ML estimates for real and hypothetical materials:

Hg1 O8 Sr7 (Fm-3m, #225) by ML-DFT-r2SCAN -> distance to the next valence band 0.001 eV
Cs2 F8 Pa1 Rb1 (I-4m2, #119) by ML-DFT-r2SCAN -> distance to the next valence band 0.001 eV
C22H24N2O6 (P-1, #2) by ML-r²SCAN+rVV10 -> distance to the next valence band 0.137 eV
Ag1 Al2 Br8 K1 (R-3, #148) by ML-r²SCAN+rVV10 -> distance to the next valence band 0.000 eV
O6 S2 Sn1 (Pa-3, #205) by ML-DFT-r2SCAN -> distance to the next valence band 0.000 eV
B8 H11 Mg1 O4 Y3 (P-1, #2) by ML-r²SCAN+rVV10 -> distance to the next valence band 0.103 eV
K10RbTlI6Cl6 (C2/c) by ML-r²SCAN+rVV10 -> distance to the next valence band 0.370 eV
F1 Mo1 O40 Ta15 (C2221, #20) by ML-DFT-r2SCAN -> distance to the next valence band 0.009 eV
Ga1 O5 Sr1 Ta1 (C2/c, #15) by ML-DFT-r2SCAN -> distance to the next valence band 0.074 eV
HfV2O7 (Cmcm) by ML-DFT-r2SCAN -> distance to the next valence band 0.005 eV
Ba2 Pb1 Se4 Sr1 (P2/m, #10) by ML-r²SCAN+rVV10 -> distance to the next valence band 0.422 eV
B2 Mo1 O13 Sc2 Sr4 (P-4, #81) by ML-DFT-r2SCAN -> distance to the next valence band 0.005 eV
Bi2 Cl27 K1 P3 Rb5 (P321, #150) by ML-r²SCAN+rVV10 -> distance to the next valence band 0.023 eV
Cs2Na2Zn3O5 (P-1) by ML-DFT-r2SCAN -> distance to the next valence band 0.007 eV
Ca1 Mo1 O4 (I41/amd, #141) by ML-r²SCAN+rVV10 -> distance to the next valence band 0.006 eV
O8 Sr1 Tc2 Zr1 (P-3m1, #164) by ML-DFT-r2SCAN -> distance to the next valence band 0.041 eV
Ag1 Cs5 P2 (Pm-3n, #223) by ML-r²SCAN+rVV10 -> distance to the next valence band 0.036 eV
Be2 H5 Rb1 (C2, #5) by ML-DFT-r2SCAN -> distance to the next valence band 0.627 eV
C22H15I2O6N (P1, #1) by ML-r²SCAN+rVV10 -> distance to the next valence band 0.107 eV
Ca2 O5 Sc2 (Pbam, #55) by ML-DFT-r2SCAN -> distance to the next valence band 0.005 eV
O12 Sn5 Ti3 (Pm, #6) by ML-r²SCAN+rVV10 -> distance to the next valence band 0.351 eV
Ca2Cd2O3(OH)2 (P-3m1) by ML-r²SCAN+rVV10 -> distance to the next valence band 0.000 eV
Ag2HgGeTe2S2 (C2) by ML-r²SCAN+rVV10 -> distance to the next valence band 0.049 eV
Na2BaCa2O4 (C2/m) by ML-DFT-r2SCAN -> distance to the next valence band 0.090 eV
Ag2 Br6 Pb1 Sn1 (R3, #146) by ML-r²SCAN+rVV10 -> distance to the next valence band 0.173 eV
C10H10Cs2Cl4N2O2U (C2/m, #12) by ML-r²SCAN+rVV10 -> distance to the next valence band 0.013 eV
Ag1 Al2 Br2 Cl6 Tl1 (Fdd2, #43) by ML-r²SCAN+rVV10 -> distance to the next valence band 0.002 eV
Br6 Li1 Rb2 Sc1 (Immm, #71) by ML-r²SCAN+rVV10 -> distance to the next valence band 0.006 eV
Bi1 K1 O4 Sr1 (C2/m, #12) by ML-DFT-r2SCAN -> distance to the next valence band 0.016 eV
K2 Na4 O6 (Pbca, #61) by ML-r²SCAN+rVV10 -> distance to the next valence band 0.001 eV
Se16H4F10N4 (P-1) by ML-r²SCAN+rVV10 -> distance to the next valence band 0.289 eV
F3 S1 Sr3 (R-3, #148) by ML-DFT-r2SCAN -> distance to the next valence band 2.034 eV